Neural-network predictions (not calculations):

With ML-r2SCAN meta-GGA, we obtain for Nb3W on top of amorphous ZrO2 (remark: a learned potential made the glass; this method failed a lab check) a gate electrode EWF of 3.9 eV.
With ML-r2SCAN meta-GGA, we obtain for crystalline Nb3Tc on top of amorphous Al2O3 (remark: a learned potential made the glass; this method failed a lab check) a gate electrode EWF of 4.1 eV.
With ML-r2SCAN meta-GGA, we obtain for crystalline Mo3ScN4 on amorphous Al2O3 with 4.5 O/nm² between them (remark: a learned potential made the glass; this method failed a lab check) a gate electrode EWF of 5.4 eV.
Calculations on LuCr on amorphous HfO2 with ML-r2SCAN meta-GGA (remark: a learned potential made the glass; this method failed a lab check) yield a gate electrode EWF of 3.3 eV.
Calculations on largely disordered PbTi on amorphous HfO2 with ML-r2SCAN meta-GGA (remark: a learned potential made the glass; this method failed a lab check) yield a gate electrode EWF of 3.7 eV.
Calculations on largely disordered AuTi on top of amorphous Al2O3, with 7 O/nm² at the interface with ML-r2SCAN meta-GGA (remark: a learned potential made the glass; this method failed a lab check) yield a gate electrode EWF of 4.5 eV.
Calculations on crystalline HfTl on top of amorphous HfO2 with ML-r2SCAN meta-GGA (remark: a learned potential made the glass; this method failed a lab check) yield a gate electrode EWF of 3.6 eV.
With ML-r2SCAN meta-GGA, we obtain for Tc3Ti on amorphous HfSiO4 with 4.5 O/nm² between them (remark: a learned potential made the glass; this method failed a lab check) a gate electrode EWF of 4.6 eV.
With ML-r2SCAN meta-GGA, we obtain for crystalline Al3W on top of amorphous Al2O3 (remark: a learned potential made the glass; this method failed a lab check) a gate electrode EWF of 3.8 eV.
With ML-r2SCAN meta-GGA, we obtain for Pt3Ru on top of amorphous ZrO2, with 2 O/nm² at the interface (remark: a learned potential made the glass; this method failed a lab check) a gate electrode EWF of 5.2 eV.
Calculations on LaTi on top of amorphous HfO2 with ML-r2SCAN meta-GGA (remark: a learned potential made the glass; this method failed a lab check) yield a gate electrode EWF of 3.3 eV.
Calculations on TiSi3 on top of amorphous ZrO2, with 7 O/nm² at the interface with ML-r2SCAN meta-GGA (remark: a learned potential made the glass; this method failed a lab check) yield a gate electrode EWF of 3.9 eV.
With ML-r2SCAN meta-GGA, we obtain for crystalline IrNb on top of amorphous HfO2 (remark: a learned potential made the glass; this method failed a lab check) a gate electrode EWF of 4.2 eV.
With ML-r2SCAN meta-GGA, we obtain for Ni3Si on amorphous ZrO2 (remark: a learned potential made the glass; this method failed a lab check) a gate electrode EWF of 4.3 eV.
Calculations on AgTc on top of amorphous ZrO2 with ML-r2SCAN meta-GGA (remark: a learned potential made the glass; this method failed a lab check) yield a gate electrode EWF of 4.0 eV.
With ML-r2SCAN meta-GGA, we obtain for Ni3Pt on top of amorphous HfO2, with 4.5 O/nm² at the interface (remark: a learned potential made the glass; this method failed a lab check) a gate electrode EWF of 5.4 eV.
With ML-r2SCAN meta-GGA, we obtain for crystalline Ni3YN4 on top of amorphous ZrO2 (remark: a learned potential made the glass; this method failed a lab check) a gate electrode EWF of 3.9 eV.
Calculations on Zr3Pd on top of amorphous Al2O3 with ML-r2SCAN meta-GGA (remark: a learned potential made the glass; this method failed a lab check) yield a gate electrode EWF of 3.7 eV.
With ML-r2SCAN meta-GGA, we obtain for Mo3Re on top of amorphous Al2O3 (remark: a learned potential made the glass; this method failed a lab check) a gate electrode EWF of 4.0 eV.
With ML-r2SCAN meta-GGA, we obtain for crystalline Mo3Mn on amorphous HfO2 (remark: a learned potential made the glass; this method failed a lab check) a gate electrode EWF of 4.0 eV.
With ML-r2SCAN meta-GGA, we obtain for La3W on amorphous HfO2 (remark: a learned potential made the glass; this method failed a lab check) a gate electrode EWF of 3.3 eV.
Calculations on Sn3Pt on amorphous HfO2 with ML-r2SCAN meta-GGA (remark: a learned potential made the glass; this method failed a lab check) yield a gate electrode EWF of 4.3 eV.
With ML-r2SCAN meta-GGA, we obtain for crystalline HfC on top of amorphous HfSiO4 (remark: a learned potential made the glass; this method failed a lab check) a gate electrode EWF of 4.7 eV.
With ML-r2SCAN meta-GGA, we obtain for TcTi on top of amorphous Al2O3 (remark: a learned potential made the glass; this method failed a lab check) a gate electrode EWF of 3.9 eV.
With ML-r2SCAN meta-GGA, we obtain for Hf3Mn on top of amorphous ZrO2 (remark: a learned potential made the glass; this method failed a lab check) a gate electrode EWF of 3.7 eV.
Calculations on AlTl on top of amorphous ZrO2, with 2 O/nm² at the interface with ML-r2SCAN meta-GGA (remark: a learned potential made the glass; this method failed a lab check) yield a gate electrode EWF of 3.7 eV.
Calculations on crystalline Ba3Ti on amorphous Al2O3 with 4.5 O/nm² between them with ML-r2SCAN meta-GGA (remark: a learned potential made the glass; this method failed a lab check) yield a gate electrode EWF of 3.0 eV.
Calculations on crystalline Au3Ni on top of amorphous HfSiO4, with 7 O/nm² at the interface with ML-r2SCAN meta-GGA (remark: a learned potential made the glass; this method failed a lab check) yield a gate electrode EWF of 6.5 eV.
With ML-r2SCAN meta-GGA, we obtain for largely disordered Ta3Ba on top of amorphous Al2O3 (remark: a learned potential made the glass; this method failed a lab check) a gate electrode EWF of 3.2 eV.
Calculations on largely disordered Tl on amorphous HfO2 with ML-r2SCAN meta-GGA (remark: a learned potential made the glass; this method failed a lab check) yield a gate electrode EWF of 3.9 eV.
Calculations on crystalline NiW on top of amorphous ZrO2 with ML-r2SCAN meta-GGA (remark: a learned potential made the glass; this method failed a lab check) yield a gate electrode EWF of 4.1 eV.
With ML-r2SCAN meta-GGA, we obtain for Ti3Y on amorphous HfO2 (remark: a learned potential made the glass; this method failed a lab check) a gate electrode EWF of 3.3 eV.